Q: What does ML-r2SCAN+rVV10 give for CaMgB<sub>6</sub>F<sub>16</sub> [I2<sub>1</sub>2<sub>1</sub>2<sub>1</sub>, No. 24]?
A: The predicted band gap is 5.68 eV.

Q: What does ML-r2SCAN+rVV10 give for the Co<sub>2</sub>TlSe<sub>3</sub> homobilayer (remark: this method failed a lab check)?
A: The work of separation is 0.390 J/m².

Q: What does ML-r2SCAN with HSE06 band edges give for the barium self-interstitial in Ba<sub>2</sub>NF [Fd-3m, No. 227] (growth conditions most conducive to defect formation) (remark: further charges may be stable)?
A: The formation energy with Fermi level in mid gap is 3.20 eV.

Q: What does ML-r2SCAN with HSE06 band edges give for manganese on the magnesium site in rock-salt magnesium oxide (growth conditions most conducive to defect formation) (remark: further charges may be stable)?
A: The formation energy with Fermi level in mid gap is 0.10 eV.

Q: What does ML-DFT-r2SCAN give for the crystalline Pd/a-HfO<sub>2</sub> interface, interfacial oxygen 4.5 nm⁻² (remark: a learned potential made the glass; this method failed a lab check)?
A: The effective work function is 6.06 eV.

Q: What does ML-DD-RSH-CAM give for a selenium monovacancy in ordered GeSe<sub>0.25</sub>S<sub>0.75</sub> [P-1, No. 2] (remark: further charges may be stable)?
A: The transition level above valence band (0/-1) is 1.07 eV.

Q: What does ML-DFT-r2SCAN give for Pd at infinite dilution in 3C-silver?
A: The heat of solution from its element is -0.22 eV.

Q: What does ML-DFT-r2SCAN give for the (01-12) facet of ordered K<sub>0.5</sub>Rb<sub>0.5</sub>PaAs<sub>2</sub> [R-3m, No. 166]?
A: The ionization potential is 3.76 eV.

Q: What does ML-DFT-r2SCAN give for amorphous SiO2/HfO2 with an oxide layer of 75% Ho and 25% Ce (remark: a learned potential made the glass; this method failed a lab check; the HfO2 is largely crystalline)?
A: The threshold shift is -0.411 V.

Task: estimate the ML-r2SCAN+rVV10 result for a Ca(001)/orthorhombic perovskite-structured LaGaO<sub>3</sub>(100) stack (remark: this method failed a lab check).
Answer: work of separation 1.94 J/m²

Q: What does ML-HSE06 with spin–orbit coupling give for the junction between Zn<sub>x</sub>Cd<sub>1−x</sub>Se (x = 0.875) and GaAs, coherently strained to (110)-oriented GaAs (remark: this method failed a lab check)?
A: The electron barrier from the first layer into the second is 0.03 eV.

Task: estimate the ML-DFT-PBEsol result for Ra<sub>3</sub>Sn [Pnma, No. 62].
Answer: resistivity at 300 K 179 μΩ cm

Task: estimate the ML-DFT-r2SCAN result for the (001) surface of Ag8Te [I4/mmm].
Answer: work function 4.46 eV

Task: estimate the ML-HSE06 with spin–orbit coupling result for the junction between Si<sub>1−x</sub>Ge<sub>x</sub> (x = 0.1875) and Al<sub>x</sub>Ga<sub>1−x</sub>As (x = 0.9375), coherently strained to (001)-oriented Si<sub>0.75</sub>Ge<sub>0.25</sub> (remark: this method failed a lab check).
Answer: hole barrier from the first layer into the second 0.25 eV

Task: estimate the ML-DFT-HSE06 result for ordered Sr<sub>0.8</sub>Ca<sub>0.2</sub>F<sub>2</sub> [R-3m, No. 166].
Answer: predicted band gap 8.88 eV

Q: What does ML-DFT-r2SCAN give for La3AgGe3Pd2 [P-1]?
A: The plasma frequency is 2.09 eV.

Q: What does ML-r2SCAN+rVV10 with HSE06 band edges give for a Cu(001)/orthorhombic perovskite-structured LaInO<sub>3</sub>(100) stack?
A: The electron barrier is 1.48 eV.

Task: estimate the ML-RPBE result for the (110) surface of La3Pt4Ga4 [P4mm].
Answer: adsorption energy of Cl by RPBE -2.01 eV

Task: estimate the ML-DFT-r2SCAN result for the (101) surface of Cu4NiGa3Te8 [P-4].
Answer: adsorption energy of CO by r2SCAN -0.94 eV

Q: What does ML-DFT-HSE06 give for the (100) surface of Y3BiO6 [Cmc21] (from the bulk band edges)?
A: The ionization potential is 4.64 eV.

Q: What does ML-r2SCAN+rVV10 with HSE06 band edges give for ScPdSb(110) [F-43m] on top of LaOF(100) [P4/nmm]?
A: The valence offset (film less substrate) is 4.25 eV.

Q: What does ML-r2SCAN+rVV10 give for C<sub>22</sub>H<sub>32</sub>N<sub>2</sub>NiO<sub>10</sub> [P1, No. 1]?
A: The formation energy is -0.41 eV/atom.

Q: What does an ML model of a dielectric-dependent hybrid with spin–orbit coupling give for the junction between YInO<sub>3</sub> and Ba<sub>0.5</sub>Ca<sub>0.5</sub>Sn<sub>0.75</sub>Ti<sub>0.25</sub>O<sub>3</sub>, coherently strained to (001)-oriented KNb<sub>0.75</sub>Sb<sub>0.25</sub>O<sub>3</sub> (remark: this method failed a lab check)?
A: The hole barrier from the first layer into the second is 0.64 eV.

Q: What does ML-DFT-PBEsol give for Nb<sub>5</sub>AlP<sub>2</sub> [I4/mcm, No. 140]?
A: The bulk modulus is 203 GPa.

Q: What does ML-DFT-r2SCAN give for MoTc6P [P-6m2]?
A: The shear modulus is 116 GPa.

Q: What does ML-DFT-r2SCAN give for amorphous 81.1HfO<sub>2</sub>·5.3Al<sub>2</sub>O<sub>3</sub>·9.5ZrO<sub>2</sub>·4.2SiO<sub>2</sub> (remark: a learned potential made the glass)?
A: The static dielectric constant is 17.9.

Task: estimate the ML-r2SCAN+rVV10 with HSE06 band edges result for the Zr<sub>3</sub>Te(100) [I-4]/K<sub>2</sub>Pt(111) [Fm-3m] interface (remark: this method failed a lab check).
Answer: electron barrier 0.03 eV

Task: estimate the ML-DFT-HSE06 result for interstitial H in Rb8SbNb7O24 [R3] (remark: further charges may be stable).
Answer: transition level above valence band (+1/0) 3.75 eV

Q: What does ML-DFT-r2SCAN give for Cr<sub>3</sub>Pb<sub>8</sub>O<sub>16</sub> [C2/c, No. 15]?
A: The shear modulus is 18.3 GPa.

Q: What does ML-DFT-r2SCAN give for NdCuAs<sub>2</sub> [P4/nmm, No. 129]?
A: The bulk modulus is 90 GPa.

Task: estimate the ML-DFT-r2SCAN result for the (110) facet of AgInSi<sub>2</sub>As<sub>4</sub> [I-4, No. 82].
Answer: surface energy 0.63 J/m2

Q: What does ML-r2SCAN+rVV10 with HSE06 band edges give for Ca<sub>3</sub>V<sub>2</sub>O<sub>8</sub>(100) [C2/m] on top of ScAlN<sub>2</sub>(100) [Pmc2<sub>1</sub>] [wurtzite (11-20)]?
A: The valence offset (film less substrate) is -2.43 eV.